A fitted model's guesses for materials that may not exist.

Formula & Theory & Remark & Interfacial cleavage energy [J m-2] \\
\hline
Rh(001) on Ti-ended Ti5Si3(0001) (Mn5Si3 structure) & ML-r2SCAN+rVV10 & this method failed a lab check & 5.42 \\
WO3(010) covered by TiN(001) & ML-r2SCAN+rVV10 & this method failed a lab check & 1.32 \\
Mo2N(001) covered by Sn(100) & ML-r2SCAN+rVV10 & this method failed a lab check & 2.09 \\
MgCO3(10−14) covered by Sb(0001) & ML-r2SCAN+rVV10 & this method failed a lab check & 0.24 \\
BiOCl(001) covered by Au(001) & ML-r2SCAN+rVV10 & this method failed a lab check & 0.42 \\
Ti-terminated CaTiO3(010) covered by Nb(110) & ML-r2SCAN+rVV10 & this method failed a lab check & 2.39 \\
N-terminated MoN(11−20) covered by Au(001) & ML-r2SCAN+rVV10 & this method failed a lab check & 1.00 \\
baddeleyite-type ZrO2(111) covered by Cu3Au(111) & ML-r2SCAN+rVV10 & this method failed a lab check & 0.88 \\